Estimated by a model fitted to DFT

{"compound": "diamond", "system": "As_C–V_C complex, q = 0", "method": "estimated HSE06", "migration barrier [eV]": 8}
{"compound": "monoclinic ZrO2", "system": "Co_int in the +1 charge state", "method": "surrogate r2SCAN", "energy barrier for diffusion (excluding formation) [eV]": 2.88}